# Surrogate-model predictions for materials that may not exist (not simulated directly)

When TaNiO3 (P-3c1, no. 165) is calculated with ML-r²SCAN+U, with HSE06's ε∞, the static εr is 22.

We ran ML-HSE06 on Sc2Cs3I9 (R-3c, no. 167) and found that its estimated energy gap is 3.2 eV.

When a Zr-for-Pr substitution in Pr4Na5Si4O16F (I-4, no. 82) is calculated with ML-HSE06 (remark: further charges may be stable; 4f levels left out), the (1+/0) CTL above the VBM is 5.3 eV.

We ran ML-r²SCAN+rVV10 on BiIrBa (C2/m, no. 12) and found that its modulus of rigidity (G) is 19 GPa.

When AgCuSe (copper silver selenide) (P21/m, no. 11) is calculated with ML-r²SCAN, the B0 is 54 GPa.

When TiGeOx glass (Ti:Ge = 60:40) is calculated with ML-r²SCAN+rVV10 (remark: a learned potential made the glass), the Young's modulus E is 86 GPa.

We ran ML-r²SCAN+rVV10 on PrRb2Te2Br (P-3m1, no. 164) and found that its formation energy per atom is -1.8 eV/atom.

We ran an ML model of the study of a defect (r²SCAN, against HSE06's band edges) on an O substitutional in N (nitrogen) (Fd-3m, no. 227) (remark: further charges may be stable) and found that its formation energy of the defect with the Fermi level at mid-gap, under growth conditions that favour it is 3.0 eV.

When the interface between amorphous Ca0.8P0.2O1.3 and InAs is calculated with ML-r²SCAN with hybrid band edges (remark: a learned potential made the glass; this method failed a lab check), the conduction band offset (barrier for electrons) is 3.6 eV.

When an As-for-Ge substitution in orthoenstatite-type magnesium metagermanate is calculated with ML-DD-RSH-CAM (remark: further charges may be stable), the (0/1-) CTL above the VBM is 5.8 eV.

When a Ce-for-In substitution in GaInP2 (R3m, no. 160) (in the growth that favours it most) is calculated with ML-r²SCAN with HSE06 band edges (remark: further charges may be stable), the defect formation energy with EF halfway between the VBM and CBM is 2.5 eV.

When a vacancy on the Li sublattice in Na2LiSbS4 (Pmn21, no. 31) (in the growth that favours it most) is calculated with ML-r²SCAN with HSE06 band edges (remark: further charges may be stable), the defect formation energy with EF halfway between the VBM and CBM is 0.7 eV.